ML-DFT-r2SCAN gives a neutral vacancy on the Y sublattice in SmYLuAu (space group Pm, monoclinic) (under yttrium-rich conditions) a defect formation energy of 1.9 eV.
ML-r2SCAN with HSE06 band edges predicts that antisite Te on the Zn sublattice in Mg4Zn3TeS6 (space group Cmce, orthorhombic) (remark: further charges may be stable) has a transition level above valence band (0/-1) of 2.2 eV.
ML-r2SCAN+rVV10 gives amorphous Ge17Ag3Se68S12 (remark: a learned potential made the glass) a formation energy of -0.1 eV/atom.
ML-r2SCAN+rVV10 with HSE06 band edges gives single-layer phosphorene on a RhTe2 electrode (remark: this method failed a lab check) an electron barrier of 1.1 eV.
ML-r2SCAN+rVV10 gives PdC10Rh2H8Cl4 (space group P-1, triclinic) a hole mass of 3 m_e.
ML-r2SCAN+rVV10 gives the (1 1 0) face of CsTlIn2Se4 (space group P4/mcc, tetragonal) an ionization energy of 4.1 eV.
ML-DFT-r2SCAN gives a neutral vacancy on the Nb sublattice in ordered Ta0.5Nb0.5Si2 (space group Amm2, orthorhombic) (under niobium-rich conditions) a defect formation energy of 3.6 eV.
ML-r2SCAN+rVV10 with HSE06 band edges predicts that Ag(001) on SiC(10−10) (4H structure) has an electron barrier of 1.8 eV.